A fitted model's guesses

PdBaTeO$_{5}$F$_{2}$ (space group No. 14) (at 300 K) was studied in ML-r2SCAN meta-GGA, where its lattice thermal conductivity (k$_{L}$) equals 2.42 W/(m K).
Within ML-r2SCAN meta-GGA, TaLaSr$_{2}$N$_{4}$ (space group No. 31) (at 300 K) is found to have a lattice thermal conductivity (k$_{L}$) of 7.4 W/(m K).
Within ML-r2SCAN+rVV10, K5RbInAs3 (space group I4mm) (at 300 K) is found to have a lattice thermal conductivity (k$_{L}$) of 0.59 W/(m K).
Within ML-r2SCAN meta-GGA, Pd$_{3}$Ca$_{2}$Se$_{8}$ (space group No. 166) (at 300 K) is found to have a lattice thermal conductivity (k$_{L}$) of 5.2 W/(m K).
Within ML-r2SCAN+U, Ni$_{2}$CoAlBaO$_{6}$ (space group No. 15) (at 300 K) is found to have a lattice thermal conductivity (k$_{L}$) of 6.6 W/(m K).
CdFe2S4 (space group Cmcm) (at 300 K) was studied in ML-r2SCAN+U, where its lattice thermal conductivity (k$_{L}$) equals 1.69 W/(m K).
WRhO$_{3}$ (space group No. 14) (at 300 K) was studied in ML-r2SCAN+U, where its lattice thermal conductivity (k$_{L}$) equals 12.4 W/(m K).
RbFe(SO4)2 (space group P-3) (at 300 K) was studied in ML-r2SCAN+U, where its lattice thermal conductivity (k$_{L}$) equals 1.68 W/(m K).
Within ML-r2SCAN+U, WCrYO$_{6}$ (space group No. 163) (at 300 K) is found to have a lattice thermal conductivity (k$_{L}$) of 7.5 W/(m K).
MnMgSeS (space group No. 71) (at 300 K) was studied in ML-r2SCAN meta-GGA, where its lattice thermal conductivity (k$_{L}$) equals 4.4 W/(m K).
Lu$_{4}$N$_{2}$SeS$_{2}$ (space group No. 12) (at 300 K) was studied in ML-r2SCAN meta-GGA, where its lattice thermal conductivity (k$_{L}$) equals 7.6 W/(m K).
Mn4Ta2O9 (space group P-3c1) (at 300 K) was studied in ML-r2SCAN+U, where its lattice thermal conductivity (k$_{L}$) equals 4.2 W/(m K).
Within ML-r2SCAN+rVV10, CoCu$_{2}$GeTe$_{2}$Se$_{2}$ (space group No. 5) (at 300 K) is found to have a lattice thermal conductivity (k$_{L}$) of 6.9 W/(m K).
PtBa$_{2}$Se (space group No. 123) (at 300 K) was studied in ML-r2SCAN+rVV10, where its lattice thermal conductivity (k$_{L}$) equals 2.42 W/(m K).
Within ML-r2SCAN+U, Fe$_{2}$Cu$_{3}$CdSb$_{2}$O$_{12}$ (space group No. 6) (at 300 K) is found to have a lattice thermal conductivity (k$_{L}$) of 5.1 W/(m K).
Within ML-r2SCAN meta-GGA, Nb$_{2}$SrRbO$_{6}$F (space group No. 71) (at 300 K) is found to have a lattice thermal conductivity (k$_{L}$) of 3.05 W/(m K).
La3AgO6 (space group P2/m) (at 300 K) was studied in ML-r2SCAN meta-GGA, where its lattice thermal conductivity (k$_{L}$) equals 4.3 W/(m K).
MgCa$_{2}$SbAs (space group No. 36) (at 300 K) was studied in ML-r2SCAN+rVV10, where its lattice thermal conductivity (k$_{L}$) equals 2.93 W/(m K).
Within ML-r2SCAN meta-GGA, Bi$_{3}$LaO$_{6}$ (space group No. 4) (at 300 K) is found to have a lattice thermal conductivity (k$_{L}$) of 1.09 W/(m K).
SrMnB$_{2}$O$_{6}$ (space group No. 148) (at 300 K) was studied in ML-r2SCAN+U, where its lattice thermal conductivity (k$_{L}$) equals 9.2 W/(m K).
Within ML-r2SCAN meta-GGA, Na$_{2}$GeV$_{6}$O$_{18}$ (space group No. 148) (at 300 K) is found to have a lattice thermal conductivity (k$_{L}$) of 1.53 W/(m K).
Within ML-r2SCAN meta-GGA, xenotime-type LaPO$_{4}$ (at 300 K) is found to have a lattice thermal conductivity (k$_{L}$) of 10.9 W/(m K).
Ga$_{4}$SrTe$_{7}$ (space group No. 31) (at 300 K) was studied in ML-r2SCAN meta-GGA, where its lattice thermal conductivity (k$_{L}$) equals 0.48 W/(m K).
ordered Al$_{0.5}$In$_{1.5}$GeSe (space group No. 33) (at 300 K) was studied in ML-r2SCAN+rVV10, where its lattice thermal conductivity (k$_{L}$) equals 6.0 W/(m K).